Estimated by a model fitted to DFT

wurtzite ZnO in P63mc, Mg_Zn substitutional defect with one In atom in place of a host Zn atom as its nearest neighbour by ML-estimated HSE06 -> E_B (neutral) -0.01 eV
cubic BAs in F-43m, W occupying one B site paired with a single Se atom replacing As at nearest-neighbour distance by surrogate HSE06 -> binding energy (positive if they attract) (Se_As(+1) + W_B(0) + e⁻ → Se_As–W_B(0)) 1.16 eV